monoclinic Zn2Pt8Si (space group C2/m); ML-r²SCAN; ε2 at 2 eV excluding the intraband (Drude) term 22.4
tetragonal Ru2VTa5 (space group P-4m2); ML-r²SCAN; ε2 at 2 eV excluding the intraband (Drude) term 36.6
orthorhombic YSc2SCu2Mg3 (space group Amm2); ML-r²SCAN; ε2 at 2 eV excluding the intraband (Drude) term 14.5
tetragonal CuRh9W2 (space group P4/mmm); ML-r²SCAN; ε2 at 2 eV excluding the intraband (Drude) term 47.0